Estimated by a model fitted to DFT

B on Al's site next to Li on Al's site in α-Al2O3 was studied in ML-estimated HSE06 (remark: shallow levels aren't counted), where its E(0/-1) − E_VBM equals 1.43 eV.
Within ML-HSE06, As on P's site next to Na on In's site in cubic InP (space group F-43m) (remark: shallow levels aren't counted) is found to have an energy of the 0/-1 transition above the valence band top of 0.35 eV.
Substitutional N on the O site immediately neighbouring a single B atom replacing Zr in monoclinic ZrO2 (space group P21/c) was studied in ML-predicted HSE06 (remark: shallow levels aren't counted), where its transition level above valence band (+3/+2) equals 1.71 eV.
The F_O-W_La pair in hexagonal La2O3 was studied in estimated HSE06 (remark: shallow levels aren't counted), where its location of ε(+2/+1) above the valence band edge equals 4.11 eV.
The Ag_Zn-B_Zn complex in zincite (ZnO) was studied in ML-HSE06 (remark: shallow levels aren't counted), where its (+1/0) level measured from the valence band maximum equals 0.84 eV.
A complex of Fe at a Sc site and substitutional S on the O sublattice in cubic Sc2O3 (space group Ia-3) was studied in ML-predicted HSE06 (remark: shallow levels aren't counted), where its transition level above valence band (+5/+4) equals 0.16 eV.
Within estimated HSE06, a F_Ge substitution paired with tin at a germanium site in germanium (remark: shallow levels aren't counted) is found to have a 0/-1 level relative to the VBM of 0.54 eV.
Within ML-HSE06, Fe on Zn's site next to Se on Te's site in zinc-blende ZnTe (remark: shallow levels aren't counted) is found to have a (+1/0) level measured from the valence band maximum of 0.04 eV.
Within surrogate HSE06, Ga on In's site next to K on In's site in bixbyite In2O3 (space group Ia-3) (remark: shallow levels aren't counted) is found to have a transition level for -1/-2 relative to the VBM of 1.36 eV.
Within ML-estimated HSE06, the Mg_Si substitutional defect immediately neighbouring one F atom in place of a host C atom in 4H-SiC (space group P63mc) (remark: shallow levels aren't counted) is found to have a +1/0 charge-state transition energy above the VBM of 1.83 eV.
Within surrogate HSE06, C on B's site next to interstitial H in zinc-blende BAs (remark: shallow levels aren't counted) is found to have a +1/0 level, VBM-referenced of 0.07 eV.
An extra, interstitial iron atom beside a vacancy on the carbon site in diamond was studied in ML-estimated HSE06 (remark: shallow levels aren't counted), where its transition level above valence band (+1/0) equals 1.6 eV.
Within ML-estimated HSE06, a C_i interstitial beside a C_Hf substitution in HfSiO4 (space group I41/amd) (remark: shallow levels aren't counted) is found to have a +2/+1 level relative to the VBM of 3.43 eV.
As on the Si sublattice directly beside one Zn atom in place of a host Si atom in alpha-quartz SiO2 was studied in estimated HSE06 (remark: shallow levels aren't counted), where its -1/-3 level, VBM-referenced equals 6.29 eV.
Substitutional Se on the O sublattice beside a B atom occupying a Mg site in rock-salt MgO was studied in ML-predicted HSE06 (remark: shallow levels aren't counted), where its thermodynamic 0/-1 level above the valence band equals 5.95 eV.
Interstitial F next to interstitial N in alpha-GaN was studied in estimated HSE06 (remark: shallow levels aren't counted), where its transition level above valence band (-1/-2) equals 3.03 eV.
Within estimated HSE06, a complex of Ti on the Ge site and an Y_Ge substitution in rutile GeO2 (remark: shallow levels aren't counted) is found to have a transition level for +1/0 relative to the VBM of 0.3 eV.
The first-neighbour pair formed by one Mo atom in place of a host Hf atom and a single Hf vacancy in monoclinic HfO2 was studied in surrogate HSE06 (remark: shallow levels aren't counted), where its location of ε(-2/-3) above the valence band edge equals 3.7 eV.
The C_In-Si_Ga pair in In0.5Ga0.5As, with In and Ga in alternate (001) planes (the real alloy is mostly random) was studied in ML-predicted HSE06 (remark: shallow levels aren't counted), where its position of the +1/0 level above the VBM equals 0.62 eV.
S on N's site next to interstitial Be in β-Si3N4 was studied in ML-estimated HSE06 (remark: shallow levels aren't counted), where its location of ε(-1/-3) above the valence band edge equals 5.7 eV.
Beryllium in place of one silicon atom next to phosphorus at an oxygen site in orthorhombic Si2N2O was studied in estimated HSE06 (remark: shallow levels aren't counted), where its position of the +3/+2 level above the VBM equals 0.99 eV.
Within surrogate HSE06, substitutional Mo on the Ga site in the first coordination shell of one As atom in place of a host O atom in β-Ga2O3 (remark: shallow levels aren't counted) is found to have a transition level above valence band (+2/+1) of 2.08 eV.
Cu at a site normally held by Y paired with the Cl_O substitutional defect at nearest-neighbour distance in bixbyite Y2O3 was studied in ML-predicted HSE06 (remark: shallow levels aren't counted), where its transition level for 0/-1 relative to the VBM equals 2.3 eV.
A Nb_B substitution paired with Si in place of one B atom in bulk hexagonal BN was studied in ML-HSE06 (remark: shallow levels aren't counted), where its ε(0/-1) referenced to the valence band edge equals 3.83 eV.
A complex of Mg at a site normally held by Al and one N atom in an interstitial position at nearest-neighbour separation in wurtzite AlN was studied in ML-estimated HSE06 (remark: shallow levels aren't counted), where its location of ε(+1/0) above the valence band edge equals 1.11 eV.
The nearest-neighbour pair of a single Fe atom replacing Ga and an extra Mn atom between lattice sites in InGaZnO4 (space group P2/m) (an ordered alloy) was studied in surrogate HSE06 (remark: shallow levels aren't counted), where its transition level above valence band (+4/+3) equals 0.32 eV.
A complex of the F_As substitutional defect and Sn occupying one Ga site at nearest-neighbour separation in ZB GaAs was studied in ML-predicted HSE06 (remark: shallow levels aren't counted), where its position of the +1/-1 level above the VBM equals 0.95 eV.
Within surrogate HSE06, a Ge_Hf substitution paired with Y in place of one Zr atom in HfZrO4 (space group Pc) (an ordered alloy) (remark: shallow levels aren't counted) is found to have a ε(+1/0) − E_V of 0.63 eV.
A complex of C substituting for O and a single K atom replacing Zr at nearest-neighbour separation in zircon, ZrSiO4 was studied in ML-estimated HSE06 (remark: shallow levels aren't counted), where its thermodynamic +1/-1 level above the valence band equals 3.13 eV.
Within estimated HSE06, the 1NN complex of Na occupying one W site with one Re atom in place of a host W atom in 2H-WSe2 (remark: shallow levels aren't counted) is found to have a thermodynamic -2/-3 level above the valence band of 1.3 eV.
Within surrogate HSE06, Au substituting for Si paired with a Cl interstitial in Si-I (remark: shallow levels aren't counted) is found to have a location of ε(0/-1) above the valence band edge of 0.88 eV.
Within estimated HSE06, one Cl atom in place of a host P atom with one Cd atom in place of a host Ga atom as its nearest neighbour in zinc-blende GaP (space group F-43m) (remark: shallow levels aren't counted) is found to have a +1/0 level, VBM-referenced of 1.77 eV.